A fitted model's guesses for known or invented materials (not calculations):

Within ML-r²SCAN+rVV10 with HSE06 band edges, R-3m KLaO2(10-14)/R3m Sb2TeSe2(0001) is found to have a valence band discontinuity ΔEv (positive if higher in KLaO2) of -0.38 eV.